Machine-learning estimates, not calculations

With surrogate HSE06, we obtain for N_{i}–Sn_{Hf} in monoclinic HfO2 a binding energy Eb (positive means attraction) for Fermi energy at the conduction band edge of -0.76 eV.
With ML-estimated HSE06, we obtain for Ge on Al's site next to interstitial Ni in wurtzite AlN (P63mc) a binding energy Eb (positive means attraction) for neutral defects of 0.86 eV.
Calculations on Li_{i}–Se_{Si} in diamond cubic Si with estimated HSE06 yield a binding energy Eb (positive means attraction) for Se_{Si}[0] + Li_{i}[+1] → (Se_{Si}–Li_{i})[+1] of 0.49 eV.
Calculations on Be_{i}–Bi_{C} in 4H-SiC with estimated HSE06 yield a binding energy Eb (positive means attraction) for Bi_{C}[+1] + Be_{i}[+2] → (Bi_{C}–Be_{i})[+3] of -0.46 eV.
Calculations on Zn_{Ge}–Al_{Ge} in diamond-cubic Ge with surrogate HSE06 yield a binding energy Eb (positive means attraction) for neutral defects of -0.13 eV.
Calculations on Ni_{i}–Mn_{i} in bixbyite In2O3 with ML-predicted HSE06 yield a binding energy Eb (positive means attraction) for Mn_{i}[+1] + Ni_{i}[+2] → (Mn_{i}–Ni_{i})[+3] of -0.42 eV.
Calculations on Se_{N}–C_{N} in β-Si3N4 (P63/m, #176) with ML-HSE06 yield a binding energy Eb (positive means attraction) for Fermi energy at mid-gap of 0.78 eV.
With surrogate HSE06, we obtain for Mn_{i}–Ti_{Ca} in cubic CaF2 a binding energy Eb (positive means attraction) for Fermi energy at mid-gap of 0.42 eV.
Calculations on Mn_{i}–Y_{Zr} in monoclinic ZrO2 with ML-estimated HSE06 yield a binding energy Eb (positive means attraction) for neutral defects of 3.38 eV.
With surrogate HSE06, we obtain for V_{Zn}–Zn_{Ga} in Ga1 In1 O4 Zn1 (P2/m, #10) (ordered mixed crystal) a binding energy Eb (positive means attraction) for Zn_{Ga}[−1] + V_{Zn}[+1] → (Zn_{Ga}–V_{Zn})[0] of 0.61 eV.
Calculations on Te_{Sb}–K_{Ga} in zinc blende GaSb with surrogate HSE06 yield a binding energy Eb (positive means attraction) for K_{Ga}[−1] + Te_{Sb}[+1] → (K_{Ga}–Te_{Sb})[0] of 0.74 eV.
With estimated HSE06, we obtain for Ti on W's site next to interstitial Na in 2H-WS2 (P63/mmc) a binding energy Eb (positive means attraction) for Ti_{W}[−2] + Na_{i}[+1] → (Ti_{W}–Na_{i})[−1] of 0.98 eV.
Calculations on Re_{W}–C_{Se} in 2H-WSe2 (P63/mmc, #194) with surrogate HSE06 yield a binding energy Eb (positive means attraction) for Fermi energy at the valence band edge of 0.1 eV.
Calculations on Y_{Ga}–P_{Ga} in α-GaN with estimated HSE06 yield a binding energy Eb (positive means attraction) for P_{Ga}[+2] + Y_{Ga}[0] → (P_{Ga}–Y_{Ga})[+2] of 0.29 eV.
Calculations on N_{i}–N_{O} in beta-Ga2O3 (C2/m, #12) with surrogate HSE06 yield a binding energy Eb (positive means attraction) for N_{O}[0] + N_{i}[0] → (N_{O}–N_{i})[0] of 1.61 eV.
Calculations on N on Si's site next to O on N's site in Si2N2O (Cmc21) with ML-HSE06 yield a binding energy Eb (positive means attraction) for N_{Si}[−1] + O_{N}[0] → (N_{Si}–O_{N})[−1] of 3.89 eV.
Calculations on H_{i}–Re_{Al} in theta-Al2O3 with surrogate HSE06 yield a binding energy Eb (positive means attraction) for Re_{Al}[+1] + H_{i}[−1] → (Re_{Al}–H_{i})[0] of 1.77 eV.
With surrogate HSE06, we obtain for Na_{Ti}–As_{Ti} in rutile TiO2 (P42/mnm, #136) a binding energy Eb (positive means attraction) for Fermi energy at mid-gap of 0.36 eV.
With estimated HSE06, we obtain for Y on Zn's site next to interstitial Cu in ZnTe (F-43m) a binding energy Eb (positive means attraction) for Fermi energy at the conduction band edge of 0.48 eV.
Calculations on S on O's site next to Ti on Be's site in wurtzite BeO (P63mc) with ML-HSE06 yield a binding energy Eb (positive means attraction) for neutral defects of 0.74 eV.
With surrogate HSE06, we obtain for Co_{i}–Zn_{Mg} in rock salt MgO a binding energy Eb (positive means attraction) for Zn_{Mg}[−1] + Co_{i}[−1] → (Zn_{Mg}–Co_{i})[−2] of 0.65 eV.
Calculations on the complex formed by the vanadium interstitial and S on the O site in wurtzite ZnO (P63mc, #186) with surrogate HSE06 yield a binding energy Eb (positive means attraction) for S_{O}[0] + vanadium_{i}[+2] → (S_{O}–vanadium_{i})[+2] of 0.08 eV.
Calculations on P_{Ge}–Au_{Ge} in zinc blende SiGe (ordered mixed crystal) with surrogate HSE06 yield a binding energy Eb (positive means attraction) for Au_{Ge}[0] + P_{Ge}[+1] → (Au_{Ge}–P_{Ge})[+1] of 0.23 eV.
Calculations on Zn_{Al}–I_{As} in zinc blende AlAs with ML-estimated HSE06 yield a binding energy Eb (positive means attraction) for I_{As}[+2] + Zn_{Al}[−1] → (I_{As}–Zn_{Al})[+1] of 1.03 eV.
With ML-HSE06, we obtain for Na_{Hf}–Al_{Zr} in Hf1 O4 Zr1 (Pc, #7) (ordered mixed crystal) a binding energy Eb (positive means attraction) for Al_{Zr}[−1] + Na_{Hf}[−3] → (Al_{Zr}–Na_{Hf})[−4] of -0.12 eV.
With ML-HSE06, we obtain for V_{O}–Re_{Si} in zircon (ZrSiO4) a binding energy Eb (positive means attraction) for Fermi energy at mid-gap of 1.1 eV.
With ML-predicted HSE06, we obtain for Ca on Si's site next to interstitial O in α-quartz SiO2 (P3221) a binding energy Eb (positive means attraction) for neutral defects of 2.58 eV.
Calculations on Si_{La}–Ba_{La} in A-La2O3 with estimated HSE06 yield a binding energy Eb (positive means attraction) for Ba_{La}[0] + Si_{La}[+1] → (Ba_{La}–Si_{La})[+1] of 0.64 eV.
With surrogate HSE06, we obtain for H_{i}–Sc_{Y} in cubic Y2O3 (Ia-3, #206) a binding energy Eb (positive means attraction) for Sc_{Y}[0] + H_{i}[+1] → (Sc_{Y}–H_{i})[+1] of 0.21 eV.
With ML-estimated HSE06, we obtain for Sr on Si's site next to a vacancy of Si in HfSiO4 (I41/amd) a binding energy Eb (positive means attraction) for Sr_{Si}[+1] + V_{Si}[0] → (Sr_{Si}–V_{Si})[+1] of 2.89 eV.
With ML-estimated HSE06, we obtain for Ca on B's site next to F on N's site in h-BN (P63/mmc) a binding energy Eb (positive means attraction) for neutral defects of 5.11 eV.
With surrogate HSE06, we obtain for Si_{Ce}–Cl_{O} in cubic CeO2 a binding energy Eb (positive means attraction) for Cl_{O}[+1] + Si_{Ce}[0] → (Cl_{O}–Si_{Ce})[+1] of 1.08 eV.